# Learned estimates of DFT results

Calculations on (Si0.7Ti0.3)O2 glass with an ML model of a learned potential yield a density of 2.53 g/cm³.

With an ML model of a learned potential, we obtain for amorphous As43Al35Y22 oxide a density of 3.86 g/cm³.

With an ML model of a learned potential, we obtain for lanthanum magnesium silicon strontium oxide glass (La0.38Mg0.35Si0.22Sr0.05O1.41) a density of 4.58 g/cm³.

Calculations on amorphous As79Y21 oxide with an ML model of a learned potential yield a density of 3.89 g/cm³.